# Values estimated by a neural network for possibly hypothetical materials (not first-principles results)

## Ba2TiSiO6 [Fm-3m], (211) surface
ML-DFT-r2SCAN results
surface energy γ: 0.8 J/m²